Estimates for ideal, clean interfaces

Task: estimate the estimated r2SCAN+rVV10 result for the X1 oxyorthosilicate-type lanthanum oxyorthosilicate (−101)/cerium(001) interface (remark: this method failed a lab check: a work of adhesion's change between two substrates).
Answer: work of separation 1.19 J/m²

Q: What does estimated r2SCAN+rVV10 give for Pt$_{2}$Si$_{3}$(0001) deposited on molybdenum diphosphide (111)?
A: The work of separation is 2.38 J/m².

Task: estimate the estimated r2SCAN+rVV10 result for tin disulfide (0001) deposited on hexagonal zinc sulfide (10-10).
Answer: work of separation 0.3 J/m²

Task: estimate the estimated r2SCAN+rVV10 result for Ti$_{8}$C$_{5}$(0001) deposited on RbSmO$_{2}$(0001) (remark: this method failed a lab check: work of separation).
Answer: work of separation 0.49 J/m²

Task: estimate the estimated r2SCAN+rVV10 result for Fm-3m Ag(111) on Fd-3m ScNi2(100).
Answer: work of separation 2.68 J/m²

Q: What does estimated r2SCAN+rVV10 give for Nb$_{5}$N$_{6}$(0001) deposited on hafnium ditelluride (0001)?
A: The work of separation is 1.5 J/m².

Q: What does estimated r2SCAN+rVV10 give for tantalum digermanide (10-11) deposited on iron platinum (100)?
A: The work of separation is 3.87 J/m².

Task: estimate the estimated r2SCAN+rVV10 result for the TiAl-terminated antiperovskite-type Ti$_{3}$AlC(111)/tantalum(110) interface (remark: this method has passed no lab check, and failed one on pairs that react).
Answer: work of separation 4.71 J/m²